- Cr3PTe (Cmcm): ML-r2SCAN meta-GGA (remark: probably metallic, and in good metals electrons carry most of the heat) κL,min 0.821 W/m-K
- LuFeGe (lutetium iron germanide) (P31m): ML-r2SCAN meta-GGA (remark: probably metallic, and in good metals electrons carry most of the heat) κL,min 0.725 W/m-K
- AgSbP2Se6 (P21): ML-r2SCAN+rVV10 κL,min 0.388 W/m-K
- Rb2Pt2Ge (rubidium platinum germanide) (R-3m): ML-r2SCAN meta-GGA (remark: probably metallic, and in good metals electrons carry most of the heat) κL,min 0.258 W/m-K
- W2MnSb2 (tungsten manganese antimonide) (P4/mbm): ML-r2SCAN meta-GGA (remark: probably metallic, and in good metals electrons carry most of the heat) κL,min 0.522 W/m-K
- C18H14N4O2S (P-1): ML-r2SCAN+rVV10 κL,min 0.90 W/m-K
- Y2SF4 (P4_2/mnm): ML-r2SCAN meta-GGA κL,min 1.15 W/m-K
- YCoRuZn2 intermetallic (I-4m2): ML-r2SCAN meta-GGA (remark: probably metallic, and in good metals electrons carry most of the heat) κL,min 0.724 W/m-K
- PuNiO3 (plutonium nickel oxide) (P-1): ML-r2SCAN+U κL,min 1.09 W/m-K
- CaLa3Y2Se6 (C2/m): ML-r2SCAN+rVV10 (remark: probably metallic, and in good metals electrons carry most of the heat) κL,min 0.611 W/m-K
- Ta4Ag intermetallic (I4/m): ML-r2SCAN meta-GGA (remark: probably metallic, and in good metals electrons carry most of the heat) κL,min 0.648 W/m-K
- MnGa2O3Se (P1): ML-r2SCAN+rVV10 κL,min 0.89 W/m-K
- Tl2MnO3 (Pnma): ML-r2SCAN meta-GGA κL,min 0.412 W/m-K
- Ba3SeS2 (Immm): ML-r2SCAN+rVV10 κL,min 0.473 W/m-K
- LiInRe2O9 (C2/c): ML-r2SCAN meta-GGA κL,min 0.697 W/m-K
- CuZrVC4 (copper zirconium vanadium carbide) (Imma): ML-r2SCAN meta-GGA (remark: probably metallic, and in good metals electrons carry most of the heat) κL,min 1.91 W/m-K
- YNi5Si3 (Pnma): ML-r2SCAN meta-GGA (remark: probably metallic, and in good metals electrons carry most of the heat) κL,min 1.32 W/m-K
- Y2Zr5Al6Ge6 (yttrium zirconium aluminum germanide) (F-43m): ML-r2SCAN meta-GGA (remark: probably metallic, and in good metals electrons carry most of the heat) κL,min 0.98 W/m-K
- Sc4C2BiSb (P-6m2): ML-r2SCAN meta-GGA (remark: probably metallic, and in good metals electrons carry most of the heat) κL,min 0.91 W/m-K
- V2Rh3Pd3 intermetallic (Pmmm): ML-r2SCAN meta-GGA (remark: probably metallic, and in good metals electrons carry most of the heat) κL,min 1.17 W/m-K
- CaYCsF6 (calcium yttrium cesium fluoride) (P-31c): ML-r2SCAN meta-GGA κL,min 0.512 W/m-K
- ScInSiIrRh4 (F222): ML-r2SCAN meta-GGA (remark: probably metallic, and in good metals electrons carry most of the heat) κL,min 0.99 W/m-K
- Sr2CuFeSb2 (P-6m2): ML-r2SCAN+rVV10 (remark: probably metallic, and in good metals electrons carry most of the heat) κL,min 0.560 W/m-K
- Zn3Cr2Ni5PRh9 (R3m): ML-r2SCAN meta-GGA (remark: probably metallic, and in good metals electrons carry most of the heat) κL,min 1.21 W/m-K